ML estimates for real and hypothetical materials

[ML-r2SCAN meta-GGA] YGG (yttrium gallium garnet): effective longitudinal optical phonon frequency = 71.2 meV
[ML-r2SCAN+rVV10 and r2SCAN] Cs2Rb3NaCl6 (cesium rubidium sodium chloride) (C2/m, No. 12): effective longitudinal optical phonon frequency = 22.1 meV
[ML-r2SCAN meta-GGA] NaCa2IO6 (P21/c, No. 14): effective longitudinal optical phonon frequency = 57.1 meV
[ML-r2SCAN meta-GGA] barium dititanate (C2, No. 5): effective longitudinal optical phonon frequency = 71.6 meV
[ML-r2SCAN meta-GGA] MgPtO3 (P63/mcm): effective longitudinal optical phonon frequency = 63.9 meV
[ML-r2SCAN meta-GGA] TiCd2SeO3 (R32): effective longitudinal optical phonon frequency = 43.5 meV
[ML-r2SCAN meta-GGA] CaLa2O4 (calcium lanthanum oxide) (Fd-3m, No. 227): effective longitudinal optical phonon frequency = 61.8 meV
[ML-r2SCAN meta-GGA] La3(WO6)(BO3) (P63, No. 173): effective longitudinal optical phonon frequency = 60.3 meV
[ML-r2SCAN meta-GGA] CaTi5O11 (calcium titanium oxide) (Pnma, No. 62): effective longitudinal optical phonon frequency = 86.9 meV
[ML-r2SCAN meta-GGA] YAlMoO6 (yttrium aluminum molybdenum oxide) (P312, No. 149): effective longitudinal optical phonon frequency = 73.1 meV
[ML-r2SCAN+rVV10 and r2SCAN] Ra5SrSe6 (radium strontium selenide) (C2/m, No. 12): effective longitudinal optical phonon frequency = 20.0 meV
[ML-r2SCAN meta-GGA] Cs2Tl2Se3 (C2/m): effective longitudinal optical phonon frequency = 13.1 meV